According to ML-r²SCAN, rubidium calcium fluoride (RbCaF3) [Pm-3m] has a static relative permittivity of 11.

According to ML-r2SCAN+rVV10, In2Sr3P4 [C2/c] has an effective hole mass of 0.4 mₑ.

At the ML-r²SCAN level, Si0.89Y0.08Al0.03O1.439N0.337 glass (remark: a learned potential made the glass) shows a zero-frequency dielectric constant of 5.7.

According to ML-r2SCAN+rVV10, 55HfO2-45GeO2 glass (mol%) (remark: a learned potential made the glass) has a ΔE_form of -2.8 eV atom⁻¹.

According to ML-r²SCAN, the Ir3W4(112) surface [C2/m] has a work function φ of 5.0 eV.

According to ML-r2SCAN+rVV10 with HSE06 band edges, the Sm2O2S(01-11)/MgSe(100) heterojunction (remark: 4f levels left out) has a VBO (Sm2O2S − MgSe) of -1.0 eV.

At the ML-HSE06 + spin-orbit coupling level, the junction between In0.375Ga0.625P0.5Sb0.5 and AlAs on In0.6875Ga0.3125As(001) (remark: this method failed a lab check) shows a VBO (In0.375Ga0.625P0.5Sb0.5 − AlAs) of 0.6 eV.

According to ML-HSE06, NbTiYO6 [P312] has a predicted band gap Eg of 4.9 eV.